Estimates, from a fitted model

Columns: ML-estimated lattice constant a [Å]; ML-estimated atomic volume [Å³/atom]; ML-estimated room-temperature thermal conductivity [W m⁻¹ K⁻¹]; ML-estimated highest phonon frequency [cm⁻¹]
rhombohedral GaSn₀.₀₄Cu₀.₉₆O₂ (R3̄m), 3.14 11.30 5.1 730
tetragonal GaInZnSe₄ (I4̄), 5.61 25.3 2.5 250
tetragonal PdSr₂BaO₅ (P4/mbm), 7.5 15.21 1.7 632
cubic Mn₃Cu₀.₁₆Rh₀.₈₄N₀.₈₇ (Pm3̄m), 3.91 12.20 11 553
hexagonal HfAu₁.₂₄Ga₀.₇₆ (P6̄2m), 6.8 17.81 9 211
rhombohedral TaSe₁.₇₉Te₀.₂₁ (R3m), 3.60 22.4 3.4 280
tetragonal FeCoO₈P₄ (I4₁/amd), 9.1 12.75 3.2 1093
hexagonal BiRhTb (P6̄2m), 7.5 22.2 5.4 183
trigonal YNaSe₂H₂O₉ (P3₂21), 7.7 12.87 1.6 1609
tetragonal Eu₄Te₂O₄F₅ (P4̄2₁c), 4.75 16.63 2.0 571
trigonal Sc₂Cu₃S₆ (P3m1), 4.47 18.29 1.9 389
hexagonal P₃Mo (P6₃/mmc), 5.66 15.24 15 526
Dy0.39Y0.61MnO3 (P63cm), 6.5 12.42 3.4 705
NdMn10V2 (I4/mmm), 8.3 14.11 3.8 324
trigonal FeNbSe (P3̄m1), 3.96 15.79 6.4 302
hexagonal Pt₂Mn₃Tm₃C (P6̄2m), 6.7 17.48 2.9 413
tetragonal SmAlOCl₄ (I4̄), 10.5 23.4 1.0 687
Li2.75Cd0.25O (P6/mmm), 5.63 10.86 21 599
cubic V₃Co₀.₂Ir₀.₈ (Pm3̄n), 4.97 13.55 23 358
hexagonal Fe₄Zr₂P₃ (P6̄2m), 7.6 13.21 5.6 415
cubic TeSiPd₃ (Pm3̄m), 4.92 16.79 14 342
hexagonal RuLi₅ (P6̄2m), 6.7 16.81 29 432
cubic Ta₀.₉₅Nb₀.₀₅Cr₂ (Fd3̄m), 7.0 14.04 25 415
cubic Nb₂Zr (Fd3̄m), 6.5 19.80 16 240
MgYb2Cu2 (P4/mbm), 7.5 22.6 30 221
NdMn1.39Co0.61Ge2 (I4/mmm), 4.12 17.63 6.1 288
cubic Ru₂GaTa (Fm3̄m), 6.04 14.41 7.3 237
tetragonal Ni₅Al₂Er (I4/mmm), 4.41 13.36 28 350
rhombohedral Al₃YbB₄S₁₂ (R32), 11.4 18.70 2.4 920
Eu4MgRh (F-43m), 12.6 33.1 1.0 171
tetragonal OsSn₄Li (I4/mcm), 6.5 20.4 15 279
cubic Mn₇CsO₁₂ (Im3̄), 7.7 10.86 3.7 646